# Properties predicted by machine learning (not first-principles results)

GeTeSe glass (atomic ratio Ge:Te:Se = 21:45:34) by ML-r2SCAN+rVV10 (remark: a learned potential made the glass) -> formation energy -0.04 eV/atom
Si–Y–Sr–O glass (25.6 at.% Si, 6.4 at.% Y, 3.6 at.% Sr and 64.4 at.% O) by ML-r2SCAN+rVV10 (remark: a learned potential made the glass) -> formation energy -3.18 eV/atom
Sn–Ge–Zr–O glass (16 at.% Sn, 14.3 at.% Ge, 3 at.% Zr and 66.7 at.% O) by ML-r2SCAN+rVV10 (remark: a learned potential made the glass) -> formation energy -1.85 eV/atom
SnGeSbTe glass (atomic ratio Sn:Ge:Sb:Te = 8:6:11:75) by ML-r2SCAN+rVV10 (remark: a learned potential made the glass) -> formation energy 0.03 eV/atom
CoWB glass (atomic ratio Co:W:B = 65:22:13) by ML-r2SCAN (remark: a learned potential made the glass) -> formation energy 0.15 eV/atom
HfH glass (atomic ratio Hf:H = 59:41, 1.818 g/cc) by ML-r2SCAN+rVV10 (remark: a learned potential made the glass) -> formation energy -0.40 eV/atom
Nb–Si–Ti–O glass (14.8 at.% Nb, 8.6 at.% Si, 7.4 at.% Ti and 69.1 at.% O) by ML-r2SCAN+rVV10 (remark: a learned potential made the glass) -> formation energy -2.97 eV/atom
La–Al–O glass (23.6 at.% La, 16.4 at.% Al and 60 at.% O) by ML-r2SCAN+rVV10 (remark: a learned potential made the glass) -> formation energy -3.54 eV/atom
Ga–Si–Bi–O glass (24 at.% Ga, 9.9 at.% Si, 4.2 at.% Bi and 62 at.% O) by ML-r2SCAN+rVV10 (remark: a learned potential made the glass) -> formation energy -2.22 eV/atom
B–Ti–O–N glass (18.8 at.% B, 18.8 at.% Ti, 55.5 at.% O and 6.9 at.% N) by ML-r2SCAN+rVV10 (remark: a learned potential made the glass) -> formation energy -2.69 eV/atom
Hf–Ge–La–O glass (26.09 at.% Hf, 6.69 at.% Ge, 0.67 at.% La and 66.56 at.% O) by ML-r2SCAN+rVV10 (remark: a learned potential made the glass) -> formation energy -3.33 eV/atom
amorphous Ge12As17S42Se29 by ML-r2SCAN+rVV10 (remark: a learned potential made the glass) -> formation energy -0.10 eV/atom